Estimates for ideal, clean interfaces

Q: What does estimated r2SCAN+rVV10 give for Ir(111) on B-ended ScB2(0001) (aluminium diboride structure) (remark: this method has passed no lab check, and failed one on pairs that react)?
A: The ideal work of separation (W_sep) is 5.22 J/m^2.

Task: estimate the estimated r2SCAN+rVV10 result for a cubic TiN(100)/tetragonal BaO₂(001) junction (remark: this method failed a lab check: work of separation).
Answer: separation work 1.5 J/m^2

Q: What does estimated r2SCAN+rVV10 give for a cubic Ti₃InN(100)/rhombohedral GaGeTe(0001) junction (remark: this method failed a lab check: work of separation)?
A: The separation work is 1.12 J/m^2.

Task: estimate the estimated r2SCAN+rVV10 result for a cubic LiGa(110)/orthorhombic BaPbO₃(121) junction (remark: this method failed a lab check: work of separation).
Answer: separation work 3.43 J/m^2

Q: What does estimated r2SCAN+rVV10 give for a hexagonal CdS(101̄0)/cubic InAs(100) junction?
A: The separation work is 0.59 J/m^2.

Q: What does estimated r2SCAN+rVV10 give for a monoclinic MoTe₂(001)/cubic InSb(110) junction (remark: this method failed a lab check: work of separation)?
A: The separation work is 0.3 J/m^2.

Task: estimate the estimated r2SCAN+rVV10 result for a hexagonal Y₅Si₃(101̄0)/orthorhombic CaBr₂(010) junction (remark: this method failed a lab check: work of separation).
Answer: separation work 0.82 J/m^2

Q: What does estimated r2SCAN+rVV10 give for Be(0001)/SnO(001) (remark: this method failed a lab check: a work of adhesion's change between two substrates)?
A: The ideal work of separation (W_sep) is 0.53 J/m^2.